A fitted model's guesses for materials that may not exist:

[ML-HSE06 + spin-orbit coupling] Al0.4375Ga0.5625Sb/In0.4375Al0.5625As on GaSb(001) (remark: this method failed a lab check): band offset VBM(Al0.4375Ga0.5625Sb) − VBM(In0.4375Al0.5625As) = 0.53 eV
[ML-r2SCAN] W (tungsten), dilute Sn solute: enthalpy of dissolution of the solute from its elemental form = 1.84 eV
[ML-r2SCAN+rVV10] TlNa3F4 (Pmmm): me* = 0.62 m_e
[ML-r2SCAN+rVV10] amorphous As9Ge6Se75Zr10 (remark: a learned potential made the glass): mass density (ρ) = 4.42 g cm⁻³
[ML-r2SCAN] Mg6CuBi2Au2Al (P4/mmm): K0 = 59 GPa
[ML-HSE06] Si9GeC10 (Pmm2): predicted electronic band gap = 2.26 eV
[ML-r2SCAN+rVV10] Mg4KSb3 (P4/mmm): predicted electronic band gap = 1.09 eV
[ML-r2SCAN+rVV10] amorphous YSiAlOxNy (Y:Si:Al = 43:33:24, O:N = 63:37) (remark: a learned potential made the glass): mass density (ρ) = 4.04 g cm⁻³